{"formula": "amorphous Hf50B40Sc10", "xc": "ML-DFT (r2SCAN)", "remark": "a learned potential made the glass; the modulus is about 15% above a fully relaxed glass's", "Young's modulus [GPa]": 153}
{"formula": "4H-SiC–a-In₀.₅Si₀.₅O₁.₅N₀.₁₇ interface", "xc": "ML-r2SCAN with hybrid band edges", "remark": "a learned potential made the glass; this method failed a lab check", "electron barrier [eV]": -0.8}
{"formula": "TiNiB4", "sg": "Pbam", "case": "(010) surface", "xc": "ML-DFT (r2SCAN)", "work function [eV]": 5.1}
{"formula": "amorphous Sb81La10Mg9 oxynitride with 22% N", "xc": "an ML model of a learned potential", "density [g/cm³]": 5.2}
{"formula": "amorphous Si35Y29Ta29La7 oxide", "xc": "ML-hybrid DFT (HSE06)", "remark": "a learned potential made the glass", "estimated gap with tail states [eV]": 5.2}
{"formula": "CsAu (cesium auride)", "sg": "I4₁/acd", "case": "Au interstitial", "xc": "ML-hybrid DFT (HSE06)", "remark": "further charges may be stable", "transition level above valence band (0/-1) [eV]": 1.3}
{"formula": "Sr₆CaHf(BO₃)₆", "sg": "R-3", "case": "Nb replacing Hf", "xc": "ML-hybrid DFT (HSE06)", "remark": "further charges may be stable", "transition level above valence band (+1/0) [eV]": 3.3}
{"formula": "IrVO₄·H₂O", "sg": "C2/c", "xc": "ML-hybrid DFT (HSE06)", "estimated band gap [eV]": 2.0}